Estimated by a model fitted to DFT

Task: estimate the estimated HSE06 result for a nearest-neighbor pair of an O_i interstitial and a Be_i interstitial in baddeleyite-type HfO2 (remark: shallow levels aren't counted).
Answer: E(+2/0) − E_VBM 1.74 eV